Predictions of a model fitted to DFT for materials that may not exist (not simulated directly)

CdGaAsS (R3m, No. 160), arsenic-on-sulfur antisite defect (As_S)
functional: ML-r2SCAN with HSE06 band edges
remark: further charges may be stable
ε(-/0) − Ev: 0.25 eV

MgBeSn2P4 (I-4, No. 82), oxygen at the phosphorus position (O_P)
functional: ML-DFT-HSE06
remark: further charges may be stable
ε(-/0) − Ev: 0.90 eV

BeGeN2 (Pna2_1, No. 33), germanium-on-nitrogen antisite defect (Ge_N)
functional: ML-DFT-HSE06
remark: further charges may be stable
ε(-/0) − Ev: 3.06 eV

CdIn2GeAs4 (I-42m, No. 121), antimony at the germanium position (Sb_Ge)
functional: ML-r2SCAN+rVV10 with HSE06 band edges
remark: further charges may be stable
ε(-/0) − Ev: 0.88 eV

NaH3SiO4 (I41/a), Na vacancy
functional: ML-DFT-HSE06
remark: further charges may be stable
ε(-/0) − Ev: 1.10 eV

MgCaTe2 (Cm), Ca vacancy
functional: ML-DFT-HSE06
remark: further charges may be stable
ε(-/0) − Ev: 0.61 eV

RbSi2(PO4)3 (R-3, No. 148), fluorine at the oxygen position (F_O)
functional: ML-r2SCAN with HSE06 band edges
remark: further charges may be stable
ε(-/0) − Ev: 5.02 eV

ZnRh2SiS6 (P4_2/nmc, No. 137), arsenic at the sulfur position (As_S)
functional: ML-r2SCAN+rVV10 with HSE06 band edges
remark: further charges may be stable
ε(-/0) − Ev: 0.84 eV

Al4Si2C5 (R-3m), B on C's site
functional: ML-r2SCAN with HSE06 band edges
remark: further charges may be stable
ε(-/0) − Ev: 0.34 eV

InGa2Sb3 (Cc), Sc on Ga's site
functional: ML-DFT-HSE06
remark: further charges may be stable
ε(-/0) − Ev: 0.91 eV

MnCr2S4 (Fd-3m), P on Cr's site
functional: ML-r2SCAN with HSE06 band edges
remark: further charges may be stable
ε(-/0) − Ev: 2.07 eV

KNaLaNbO5 (P4/nmm, No. 129), tantalum at the niobium position (Ta_Nb)
functional: ML-r2SCAN with HSE06 band edges
remark: further charges may be stable
ε(-/0) − Ev: 4.84 eV